Rough figures, taken from calculations and perturbed at random

Formula; Space group; Case; Functional; Remark; Result
3C-silicon carbide; F-43m; vacancy-mediated N diffusion on the Si sublattice, +1 charge state, unpaired electrons: 2; approximate DFT-r2SCAN; "In r2SCAN a form with the empty site further from the guest, or the host further rearranged, lies up to 0.4 eV below the lowest compact form; In r2SCAN the search met a form with two or more host atoms on other elements' sites, 6.0 eV under the path's top; The r2SCAN search in 128 sites also met a path whose top is at only about 4.5 eV"; migration barrier for 3D diffusion 5.97 eV
ordered Hf0.5Zr0.5O2; Pc; La_Hf-Si_Hf associate, alloy in an ordered configuration; approximate DFT-HSE06; -; binding energy of the complex for (La_Hf–Si_Hf)^× formed from La_Hf′ + Si_Hf^• (positive means attraction) 0.93 eV
monoclinic HfO2; P21/c; Mg on Hf's site next to N on O's site; approximate DFT-HSE06; the host may rearrange around N_O(+3); binding energy of the complex for (Mg_Hf–N_O)^• formed from Mg_Hf′′ + N_O^••• (positive means attraction) 2.91 eV
monoclinic zirconia; P21/c; Ge_Zr-Ge_Zr associate; approximate DFT-HSE06; -; binding energy of the complex for (Ge_Zr–Ge_Zr)′′ formed from Ge_Zr′′ + Ge_Zr^× (positive means attraction) 0.76 eV
wurtzite aluminum nitride; -; C_N-Ti_Al associate; approximate DFT-HSE06; -; binding energy of the complex for (C_N–Ti_Al)′ formed from C_N′ + Ti_Al^× (positive means attraction) -0.04 eV